Estimates, from a fitted model

Columns: ML-estimated band gap [electron volts]; ML-estimated static dielectric constant; ML-estimated volume per atom [Å³]
CaZnO2 = 4.38, 13.7, 12.37
Hg7.5As3.8Sb0.2Cl6 = 1.75, 19.4, 25.8
Ba6Ge3Sb6Te4Se16 = 1.10, 28.5, 31.2
Cu0.136Zn0.544Ag0.3InTe2 = 1.07, 11.5, 31.5
trigonal Li2CeAs2 (P-3m1, #164) = 0.72, 20.0, 21.1
K2Ga3AgSe6 = 1.94, 9.6, 27.3
K2SnGeBr6 = 2.44, 14.2, 34.3
VY0.5Eu0.5O4 = 3.16, 11.1, 13.68
NiP2O6 = 5.00, 6.0, 11.40
Al2Ba3N4 = 2.42, 23.6, 17.76
La2MnGe2S6O = 2.53, 13.8, 21.9
Rb4Ge3Mn6O17 = 1.98, 9.7, 14.22
RbBi5PbO9 = 2.52, 30.6, 18.46
Bi0.04Sb1.96Se3 = 1.09, 89, 27.1
Ag3NbSe4 = 2.05, 5.9, 27.5
Cs0.94Tl0.06AsS2 = 2.36, 11.7, 31.2